Predictions of a model fitted to DFT for possibly hypothetical materials:

YAu$_{4}$ (I4/m); ML-DFT (r2SCAN); B: 124 GPa